These calculated values have been blurred a little, so none is exact

β-Ga₂O₃, (Li(Ga) + Zn(Ga)) complex by approximate HSE => E(-1/-2) - E_VBM 1.43 eV
diamond cubic Si, (Ge(Si) + Niᵢ) complex by approximate HSE (remark: Ge_Si–Ni_i(0) is lower with its parts further apart) => pair binding energy (neutral defects, positive = bound) 0.18 eV
ferroelectric orthorhombic HfO₂, Si(Hf) center by approximate HSE => E(-1/-2) - E_VBM 5.28 eV
hexagonal La₂O₃ [P3̄m1], (Hf(La) + Hᵢ) complex by approximate HSE => pair binding energy (Fermi level at the host's own trapped hole's level, positive = bound) 0.62 eV